The following values are all machine-learning estimates of the named functional's results, rather than calculations or measurements. Some random noise has been added.

We report the ML-estimated r2SCAN interfacial segregation energy (energy at the preferred interface site, taking the semiconductor interior as zero) for substitutional In at the SiGe(110) face beneath a layer of NiSi2 (remark: an idealized interface) as -0.69 eV.
ML-estimated r2SCAN puts the dopant segregation energy (positive if the dopant prefers the semiconductor interior to every interface site) for the amorphous Ta0.7La0.3O2.2/Si(001) interface with the S interstitial (remark: an idealized interface; a learned potential made the glass) at -1.71 eV.
For an interstitial Ta atom at the TaSi2 (CrSi2 type)/Ge(110) interface (remark: an idealized interface), the dopant segregation energy (best interface site relative to the semiconductor interior, negative if the interface is preferred) at the ML-estimated r2SCAN level of theory is -3.6 eV.
The predicted segregation energy (best interface site versus semiconductor bulk, negative values favour pile-up) for the Fe3Si/SiGe(110) heterointerface hosting Cr at an interstitial site (remark: an idealized interface), using ML-estimated r2SCAN, is about -3.2 eV.
The ML-estimated r2SCAN value of the dopant segregation energy (best interface site relative to the semiconductor interior, negative if the interface is preferred) for one Bi atom in place of a host Si atom at an interface site in the TiCr2/Si(111) stack (remark: an idealized interface) is about -1.13 eV.
Here the best-site segregation energy (interface minus semiconductor interior) for the Bi-on-Si substitution at the plane of contact between amorphous Si0.7Ge0.3O2 and Si(001) (remark: an idealized interface; a learned potential made the glass) is given by ML-estimated r2SCAN as about -1.1 eV.
The interface segregation energy obtained with ML-estimated r2SCAN for an extra F atom between lattice sites sitting between the amorphous Al0.5Ca0.5O0.91N0.23 film and the Si3Ge(001) surface (remark: an idealized interface; a learned potential made the glass) is -3.0 eV.
Estimated minimum segregation energy (interface minus semiconductor interior, at the most favourable site) for substitutional Te placed at the Ti3Au-on-Si(001) interface (remark: an idealized interface) (ML-estimated r2SCAN): -1.9 eV.
Q: What is the ML-estimated r2SCAN interface segregation energy (lowest-energy interface site minus semiconductor bulk site) for the O_i defect at the interface that Si(111) forms with Mo3Ge (remark: an idealized interface)? A: 0.1 eV.
Property: dopant segregation energy (positive if the dopant prefers the semiconductor interior to every interface site); system: Bi on the Si sublattice located at the Si(001)/Pb boundary (remark: an idealized interface); ML-estimated r2SCAN value: -2.1 eV.
For substitutional Zn at the interface of Ge(001) with an overlayer of Ta5Si3 (remark: an idealized interface), ML-estimated r2SCAN gives the segregation energy (dopant energy at the best interface site minus that inside the semiconductor) as -1.3 eV.
Method: ML-estimated r2SCAN; property: solute segregation energy (energy with the dopant at its preferred interface site less that with it in the semiconductor); structure: an interstitial Hf atom at the interface between Zn (hcp) and Si(111) (remark: an idealized interface); value: about -2.34 eV.
In the ML-estimated r2SCAN description of Yb on SiGe(110) with one Fe atom in an interstitial position at the interface (remark: an idealized interface), the segregation energy (minimum dopant energy over interface sites minus its energy within the semiconductor) is about -2.0 eV.
For B substituting for Si sitting between the ErAu film and the Si(111) surface (remark: an idealized interface), we find the ML-estimated r2SCAN interfacial dopant segregation energy to be -0.97 eV.
[ML-estimated r2SCAN] The interface segregation energy (referenced to the dopant inside the semiconductor, negative if the best interface site attracts it) for substitutional Zn on the Si site at the interface of Zr2Cu on Si(111) (remark: an idealized interface) is about -2.2 eV.
We report the ML-estimated r2SCAN segregation energy per atom (most stable interface position minus a position inside the semiconductor) for Al on the Si sublattice at the boundary between Si(110) and a film of CoSi2 (fluorite type) (remark: an idealized interface) as -1.5 eV.
Here the dopant segregation energy (positive if the dopant prefers the semiconductor interior to every interface site) for HfIr3 (relaxed from COD 1522740) on SiGe(110) with a single Sb atom replacing Si at the interface (remark: an idealized interface) is given by ML-estimated r2SCAN as -0.7 eV.
